Neural-network predictions:

At the ML-DFT (r2SCAN) level, SrLa$_{2}$GeN$_{4}$ (Cmcm) shows an electron effective mass m* of 0.50 m₀.
At the ML-DFT (r2SCAN) level, manganese gallium oxide (MnGa$_{2}$O$_{4}$) (C2/c) shows an electron effective mass m* of 0.32 m₀.
At the ML-r2SCAN+rVV10 level, ordered SrI$_{1.5}$Cl$_{0.5}$ (C2/m) shows an electron effective mass m* of 0.69 m₀.
At the ML-r2SCAN+rVV10 level, Ca3BiP (Pmmn) shows an electron effective mass m* of 0.44 m₀.
At the ML-DFT (r2SCAN) level, C$_{6}$H$_{5}$O$_{4}$N$_{3}$ (P-1) shows an electron effective mass m* of 5.4 m₀.
According to ML-DFT (r2SCAN), AlCaIrS$_{2}$ (Cm) has an electron effective mass m* of 0.40 m₀.
According to ML-DFT (r2SCAN), Ba$_{7}$Hf(AuO$_{3}$)$_{6}$ (R-3) has an electron effective mass m* of 3.8 m₀.
According to ML-DFT (r2SCAN), H$_{2}$O$_{2}$Pb (I4/mmm) has an electron effective mass m* of 0.42 m₀.
According to ML-r2SCAN+U, MgMnFeTaO$_{6}$ (R3) has an electron effective mass m* of 12.7 m₀.
At the ML-DFT (r2SCAN) level, Ca2Be2O(BO3)2 (P-6c2) shows an electron effective mass m* of 0.63 m₀.
At the ML-r2SCAN+U level, Ti11V13O54 (P-1) shows an electron effective mass m* of 3.4 m₀.
According to ML-r2SCAN+rVV10, K$_{7}$Be$_{2}$SnBr$_{13}$ (P4/mnc) has an electron effective mass m* of 1.51 m₀.